amorphous Ta40Si35Y25 oxynitride with 24% N by ML-r²SCAN (remark: a learned potential made the glass) => formation energy -2.65 eV/atom
Os in Pt at 500 K by ML-r²SCAN => free energy of segregation to grain boundaries 0.01 eV